amorphous Ni68Mg13Al10Si9 oxide by ML-r²SCAN+rVV10 (remark: a learned potential made the glass) -> formation energy -2.08 eV/atom
ZrBi2Cl10 [I4122, No. 98] by ML-r²SCAN+rVV10 -> estimated band-gap energy 3.38 eV
film of Pnma PtGe(101) on Fm-3m NiO(100) by ML-r²SCAN+rVV10 with HSE06 band edges (remark: this method failed a lab check) -> Ec − EF at the interface 2.68 eV
(20-1)-oriented CsB4CN3 surface [P-1, No. 2] by ML-r²SCAN+rVV10 -> surface energy σ 0.42 J/m²
Sn2BaAs2 [R-3m, No. 166] by ML-HSE06+D3 -> estimated band-gap energy 0.00 eV
amorphous strontium niobium oxide (Nb/(Sr+Nb) = 0.44) by ML-r2SCAN meta-GGA (remark: a learned potential made the glass) -> low-frequency dielectric constant 14.8
SmMn12V8CoC7 [Pmmm, No. 47] by ML-r2SCAN meta-GGA -> ħω_p 1.74 eV
Cmc21 HfGeTe4(010) on an Im-3m W(110) substrate by ML-r²SCAN+rVV10 (remark: this method failed a lab check) -> ideal work of separation (W_sep) 1.71 J/m²
Mo(Ni) alloy at 750 K by ML-r2SCAN meta-GGA -> Gibbs free energy of grain boundary segregation -1.20 eV
Ca (calcium) [I41/amd, No. 141], isolated Sn impurity by ML-r2SCAN meta-GGA -> impurity solution energy relative to its pure element -1.54 eV
Y4Ir4Ga [C2/m] by ML-r2SCAN meta-GGA -> estimated band-gap energy 0.00 eV
Cu2TaGa [Fm-3m, No. 225] by ML-r2SCAN meta-GGA -> bulk modulus B0 177 GPa
Ta5B6 contact to AlGaN2(000-1) by ML-r²SCAN with HSE06 band edges (remark: this method failed a lab check) -> Ec − EF at the interface 1.47 eV
Li4ScZr2N5 [P21/m, No. 11], neutral Vac_N defect, N-rich limit by ML-r2SCAN meta-GGA -> energy of formation 3.93 eV
MoIr3 on Ga2AsSb(110) by ML-r2SCAN meta-GGA -> interfacial energy per unit area (γ_int) 1.04 J/m²
LiFeV2O7 [Cc, No. 9] by ML-r²SCAN+U (remark: without LO-TO splitting) -> top zone-centre optical mode 979 cm-1
AgCrSnSe3 [R-3, No. 148] by ML-r2SCAN meta-GGA -> electron band mass 1.23 mₑ
Ba2TeO5 [C2, No. 5], Te_i defect by ML-HSE06 hybrid DFT (remark: further charges may be stable) -> E(-1/0) - E_VBM 3.08 eV
TiPt8 contact to 3C-SiC(110) by ML-r²SCAN with HSE06 band edges (remark: this method failed a lab check) -> Ec − EF at the interface 0.65 eV
La2Au3Ga4Sn [P-4m2, No. 115] by ML-r2SCAN meta-GGA -> formation enthalpy -0.70 eV/atom
HfSeTe (2L) by ML-r²SCAN+rVV10 (remark: this method failed a lab check) -> work of adhesion (Wad) 0.292 J/m²
Na2SrV4O12 [P4/nbm], (310) surface by an ML model of the study of adsorption in HSE06 (starting from r²SCAN's structures) -> H2O adsorption energy (HSE06) -0.83 eV
K2ReBr4Cl2 [C2/m, No. 12] by ML-r²SCAN+rVV10 -> electron band mass 3.6 mₑ
Cs2CaBeTe4 [Pnma, No. 62], Li_Ca defect by ML-HSE06 hybrid DFT (remark: further charges may be stable) -> E(-1/0) - E_VBM 0.28 eV
(01-13)-oriented Zr3AlCN surface [P-3m1, No. 164] by ML-r2SCAN meta-GGA -> surface energy σ 1.85 J/m²
NbF5 [Pnma] by ML-r²SCAN+rVV10 -> bulk modulus B0 18.0 GPa
amorphous Al0.9Ta0.1O1.16N0.29 on 1L WSe2 by ML-r²SCAN with hybrid band edges (remark: a learned potential made the glass; this method failed a lab check) -> conduction band offset ΔEc (positive if lower in the semiconductor) 1.23 eV
(102)-oriented YIr2Sn2 surface [P4/nmm, No. 129] by ML-r2SCAN meta-GGA -> workfunction 4.21 eV
(Hg,In)Ox-inserted amorphous SiO2/HfO2 (inserted cations: 50% Hg, 50% In) by ML-r2SCAN meta-GGA (remark: a learned potential made the glass; this method failed a lab check; the HfO2 is largely crystalline) -> threshold voltage shift -0.528 V
ZrRu2 contact to Si(111) by ML-r2SCAN meta-GGA -> interfacial energy per unit area (γ_int) -0.44 J/m²
SrCuScSe2S [Cmcm], Fe on Sr's site by ML-DD-RSH-CAM (remark: further charges may be stable) -> E(0/+1) - E_VBM 0.34 eV
P4/nmm LaOF(001) on F-43m ErAuSn(100) by ML-r²SCAN+rVV10 with HSE06 band edges (remark: 4f levels left out) -> valence band offset ΔEv (positive if lower in the substrate) -4.18 eV